Surrogate-model predictions

surrogate r2SCAN+rVV10 gives TaB(010) grown on YGe(010) a work of separation (WoS) of 3.46 J/m^2.
surrogate r2SCAN+rVV10 gives Na(110) on Sr-ended SrZrO3(101) (orthorhombic perovskite structure) (remark: this method failed a lab check: a work of adhesion's change between two substrates) an interfacial cleavage energy of 0.51 J/m^2.
surrogate r2SCAN+rVV10 gives a RuAl(110) coating on B-terminated TiB2(0001) (remark: this method has passed no lab check, and failed one on pairs that react) an interfacial cleavage energy of 4.98 J/m^2.
surrogate r2SCAN+rVV10 gives an Ir(001) coating on CoSi2(110) (remark: this method has passed no lab check, and failed one on pairs that react) an interfacial cleavage energy of 5.15 J/m^2.